Surrogate-model predictions for real and hypothetical materials

ML-r²SCAN run on Ga2AgPdCa [P4/nmm] finished: interband part of Im ε(ω) at a photon energy of 0.75 eV = 55
ML-r²SCAN run on CaSrSi3 [Cmcm] finished: interband part of Im ε(ω) at a photon energy of 0.75 eV = 30.5
ML-r²SCAN run on Al5AuRh4 [P4/mmm] finished: interband part of Im ε(ω) at a photon energy of 0.75 eV = 40.1
ML-r²SCAN run on ErTi2Al4 [I4/mmm] finished: interband part of Im ε(ω) at a photon energy of 0.75 eV = 37.1